Formula & Symmetry & Method & Result \\
\hline
Ga3PO7(11-20) [R3m]/InGaO3(0001) [P63/mmc] interface & - & ML-r2SCAN+rVV10 with HSE06 band edges & E_v(film) - E_v(substrate) -0.32 eV \\
Ni8Te4Br7ClO12 & P21/m & ML-r2SCAN+U & bulk modulus B_0 44.4 GPa \\
triclinic Ge10H8N2O7P2Sn3 & P-1 & ML-r2SCAN+rVV10 & G 11.6 GPa \\
rhombohedral Y2Zn2S5 & R3m & ML-HSE06 & predicted bandgap energy 2.38 eV \\